Sc7Nb7Al4Ga8 [I4/mmm] | ML-r2SCAN meta-GGA | estimated band gap: 0.00 eV
BaSrAu<sub>4</sub>Sn<sub>2</sub> [R-3m, rhombohedral] | ML-r2SCAN meta-GGA | estimated band gap: 0.00 eV
Cs<sub>3</sub>Re<sub>4</sub>O<sub>4</sub>(PO<sub>4</sub>)<sub>3</sub> [P-43m, cubic] | ML-r2SCAN meta-GGA | estimated band gap: 0.60 eV
Ta<sub>6</sub>NbPdO [P4/nmm, tetragonal] | ML-rev-vdW-DF2 | estimated band gap: 0.00 eV
Nb<sub>2</sub>VFe<sub>3</sub>AsO<sub>15</sub> [P-1, triclinic] | ML-r²SCAN+U | estimated band gap: 1.47 eV
manganese molybdate [C2/m, monoclinic] | ML-r²SCAN+rVV10 | estimated band gap: 2.02 eV
Sr2CaAs2 [Ibam] | ML-r²SCAN+rVV10 | estimated band gap: 1.37 eV
Ba<sub>6</sub>Y<sub>2</sub>Sn<sub>7</sub>Ir<sub>2</sub>Pd [Cmmm, orthorhombic] | ML-r2SCAN meta-GGA | estimated band gap: 0.00 eV